A fitted model's guesses:

Calculations on Ge₄H₆NiS₆ (space group No. 14) with ML-r²SCAN+rVV10 yield an estimated Eg (direct) of 1.78 eV.
With ML-HSE06, we obtain for CeErTe₃ (space group No. 11) (remark: 4f levels left out) an estimated Eg (direct) of 1.04 eV.
Calculations on AlAs₆Mn₃O₂₄Sb₂ (space group No. 1) with ML-HSE06 yield an estimated Eg (direct) of 2.06 eV.
With ML-HSE06, we obtain for As₄S₈Si (space group No. 82) an estimated Eg (direct) of 2.74 eV.
Calculations on MoO2(SeO4) (space group P21/c) with ML-HSE06 yield an estimated Eg (direct) of 3.79 eV.
With ML-r²SCAN+U, we obtain for AsGa₃In₃O₁₂P (space group No. 146) an estimated Eg (direct) of 2.59 eV.
Calculations on Rb₂S (space group No. 140) with ML-HSE06 yield an estimated Eg (direct) of 2.99 eV.
Calculations on CuO₄RbSc₂ (space group No. 164) with ML-HSE06 yield an estimated Eg (direct) of 4.05 eV.
With ML-r²SCAN+rVV10, we obtain for AsCsMoO₈W (space group No. 15) an estimated Eg (direct) of 2.92 eV.
Calculations on PS₆Sb₃ (space group No. 14) with ML-r²SCAN+rVV10 yield an estimated Eg (direct) of 1.72 eV.
With ML-r2SCAN, we obtain for H₁₀In₂N₂O₁₈P₄Sc₂ (space group No. 2) an estimated Eg (direct) of 5.19 eV.
Calculations on K2PbCl5 (space group I4mm) with ML-r²SCAN+U+rVV10 yield an estimated Eg (direct) of 1.00 eV.
With ML-r2SCAN, we obtain for GaInS₃Sr (space group No. 10) an estimated Eg (direct) of 1.87 eV.
Calculations on C₅H₁₆CdCl₂O₉P₂ (space group No. 2) with ML-r²SCAN+rVV10 yield an estimated Eg (direct) of 5.07 eV.
Calculations on BiBr₂NdO₂ (space group No. 99) with ML-HSE06 (remark: 4f levels left out) yield an estimated Eg (direct) of 3.61 eV.
With ML-r²SCAN+rVV10, we obtain for (H3O)Br (space group Pnma) an estimated Eg (direct) of 4.99 eV.
Calculations on BiCd₂NbO₆ (space group No. 146) with ML-HSE06 yield an estimated Eg (direct) of 3.71 eV.
With ML-r²SCAN+rVV10, we obtain for C₉CoK₁₅NO₇Pt₂ (space group No. 3) an estimated Eg (direct) of 0.90 eV.
Calculations on Cd₂IrK₃O₆ (space group No. 148) with ML-HSE06 yield an estimated Eg (direct) of 1.30 eV.
Calculations on fingerite (Cu₁₁O₂₆V₆) with ML-r²SCAN+U yield an estimated Eg (direct) of 1.54 eV.
Calculations on AgC₃N₃Rb₂S₃ (space group No. 14) with ML-r2SCAN yield an estimated Eg (direct) of 3.73 eV.
Calculations on K2SnCeSe4 (space group P2/m) with ML-r²SCAN+rVV10 yield an estimated Eg (direct) of 0.30 eV.
With ML-r²SCAN+rVV10, we obtain for Mg₅Pb₆Se₉Sr₂Te₄ (space group No. 26) an estimated Eg (direct) of 1.40 eV.
With ML-HSE06, we obtain for Cs2PbTa2O7 (space group Imm2) an estimated Eg (direct) of 4.60 eV.